Q: What does ML-r2SCAN+rVV10 with HSE06 band edges give for Ga(010) on La2SiO5(−101) (X1 oxyorthosilicate structure)?
A: The n-type SBH is 2.64 eV.

Q: What does ML-DFT-r2SCAN give for Ca6Mn4Cu3Pd2Pt10 (Pc)?
A: The predicted band gap is 0.00 eV.

Q: What does ML-DFT-r2SCAN give for Ag15Se2SF12 (R-3)?
A: The ωp is 1.20 eV.

Q: What does ML-r2SCAN+U give for Ba4U4TlGa3O20 (C2/c, monoclinic)?
A: The effective mass of holes is 45 m_e.

Task: estimate the ML model of a dielectric-dependent hybrid+SOC result for the β-Al1.25In0.25Ga0.5O3–β-Al0.75Ga1.25O3 heterointerface on β-AlIn0.25Ga0.75O3(010) (remark: this method failed a lab check).
Answer: barrier height for holes going from β-Al1.25In0.25Ga0.5O3 to β-Al0.75Ga1.25O3 -0.17 eV

Q: What does ML-r2SCAN+rVV10 give for AgSb2S4 (Fd-3m, cubic)?
A: The ωp is 2.23 eV.

Task: estimate the ML-DFT-r2SCAN result for K3NbO(CO3)(O2)2 (Cm, monoclinic).
Answer: ε∞ 2.58

Q: What does ML-DFT-r2SCAN give for Sr2Al3Fe5As7Pd (P21/m, monoclinic)?
A: The ΔEf is -0.53 eV per atom.

Task: estimate the ML-r2SCAN+rVV10 result for amorphous Bi0.77Mg0.12B0.11O1.44 (remark: a learned potential made the glass).
Answer: dens. 7.72 g/cm³

Q: What does ML-DFT-r2SCAN give for the interface between crystalline VN and amorphous Al2O3, interfacial oxygen 7 nm⁻² (remark: a learned potential made the glass)?
A: The work of adhesion Wad for rigid separation is 2.91 J m-2.

Q: What does ML-DFT-r2SCAN give for Y2LaPt4As3 (P-4m2, tetragonal)?
A: The ωp is 2.84 eV.

Task: estimate the ML-DFT-r2SCAN result for FeTa4Ga3 (104) (P4/mmm, tetragonal).
Answer: surface energy σ 1.97 J m-2